These calculated values have been blurred a little, so none is exact

crystal, system, theory, remark, result
monoclinic HfO2, sulfur in place of one oxygen atom paired with titanium substituting for hafnium, approximate HSE06, S_O–Ti_Hf(+6) may not be converged; the host may rearrange around S_O–Ti_Hf(+6), position of the +6/+4 level above the VBM 0.56 eV
4H-SiC, B-on-Si substitution immediately neighbouring an empty C lattice site, approximate HSE06, -, +1/0 thermodynamic level (from VBM) 1.87 eV
diamond cubic Si, missing silicon atom beside sulfur at a silicon site, approximate HSE06, -, transition level above valence band (+1/0) 0.66 eV
"hafnon, HfSiO4", nearest-neighbour configuration of one Y atom in place of a host Hf atom and La occupying one Hf site, approximate HSE06, -, ε(0/-1) above the valence band maximum 0.76 eV
zinc-blende GaAs, Cu_Ga-N_As complex, approximate HSE06, -, transition level above valence band (0/-1) -0.17 eV